Estimates for ideal, clean interfaces

formula & method & remark & result \\
\hline
Im-3m Ta(110) on Pm-3m LuPd(111) & ML-predicted r2SCAN+rVV10 & - & interface separation energy 3.23 J m-2 \\
film of LaInO$_{3}$(100) (Pnma) on Sr$_{2}$Nb$_{2}$O$_{7}$(010) (Cmc2$_{1}$) & ML-predicted r2SCAN+rVV10 & - & interface separation energy 1.05 J m-2 \\
TiAl(101) on a VSi$_{2}$(0001) substrate & ML-predicted r2SCAN+rVV10 & this method has passed no lab check, and failed one on pairs that react & work of interfacial separation per unit area 3.66 J m-2 \\
Fm-3m AcH2(110) on I4/mmm WSi2(001) & ML-predicted r2SCAN+rVV10 & - & interface separation energy 1.7 J m-2 \\
film of YFeO$_{3}$(110) (Pnma) on LaAlO$_{3}$(10$\bar{1}$1) (R$\bar{3}$c) & ML-predicted r2SCAN+rVV10 & - & interface separation energy 3.33 J m-2 \\
film of Mg(0001) (P6$_{3}$/mmc) on SrPd$_{2}$(111) (Fd$\bar{3}$m) & ML-predicted r2SCAN+rVV10 & - & interface separation energy 1.65 J m-2 \\
P63/mmc AuSn(10-11) on I4/m Nb5Se4(110) & ML-predicted r2SCAN+rVV10 & - & interface separation energy 1.07 J m-2 \\
film of ZrNi$_{3}$(0001) (P6$_{3}$/mmc) on NdCd(100) (Pm$\bar{3}$m) & ML-predicted r2SCAN+rVV10 & - & interface separation energy 3.14 J m-2 \\
film of NbPd$_{3}$(112) (I4/mmm) on SrCaSi(001) (Pnma) & ML-predicted r2SCAN+rVV10 & this method failed a lab check: work of separation & interface separation energy 2.22 J m-2 \\
film of RuAl(110) (Pm$\bar{3}$m) on RbTmO$_{2}$(10$\bar{1}$4) (R$\bar{3}$m) & ML-predicted r2SCAN+rVV10 & this method failed a lab check: work of separation & interface separation energy 1.13 J m-2 \\
film of RuO$_{2}$(100) (P4$_{2}$/mnm) on CdF$_{2}$(111) (Fm$\bar{3}$m) & ML-predicted r2SCAN+rVV10 & this method failed a lab check: work of separation & interface separation energy 0.95 J m-2 \\
film of ZrSi(001) (Cmcm) on Bi$_{2}$GeTe$_{4}$(0001) (R$\bar{3}$m) & ML-predicted r2SCAN+rVV10 & this method failed a lab check: work of separation & interface separation energy 0.94 J m-2 \\